{"compound": "Sr₃Mg₂Si₂O₉ (100)", "space_group": "Imm2", "method": "ML-r2SCAN meta-GGA", "E_vac − E_VBM [eV]": 5.6}
{"compound": "Nd₄Cr₂O₇", "space_group": "C2/m", "method": "ML-r²SCAN+U+rVV10", "shear modulus [GPa]": 73}
{"compound": "Ni(001)/YAlO₃(010) (orthorhombic perovskite type) stack", "method": "ML-r²SCAN+rVV10 with HSE06 band edges", "Schottky barrier height for electrons [eV]": 4.0}
{"compound": "Cr(110) on V-ended V2AlC(0001) (211 MAX structure)", "method": "ML-r²SCAN+rVV10", "remark": "this method failed a lab check", "work of separation (WoS) [J m-2]": 4.9}
{"compound": "Sc₅GeTe₃S₂", "space_group": "Fmmm", "method": "ML-r²SCAN+rVV10", "bulk modulus B [GPa]": 72}
{"compound": "CdPt(PO4)2", "space_group": "C2/m", "system": "Fe on Pt's site, in the growth that favours it most", "method": "ML-r²SCAN with HSE06 band edges", "remark": "further charges may be stable", "midgap formation energy [eV]": 0.6}
{"compound": "Ti₁₄MoP₃N₁₃", "space_group": "P4̄m2", "system": "pair of Mo_Ti and Ti_Mo antisite defects, charge: 0", "method": "ML-r2SCAN meta-GGA", "formation energy of a close antisite pair [eV]": -0.4}
{"compound": "amorphous W66C18H12N4 at 2.048 g/cm³", "method": "ML-r²SCAN+rVV10", "remark": "a learned potential made the glass", "Young modulus [GPa]": 231}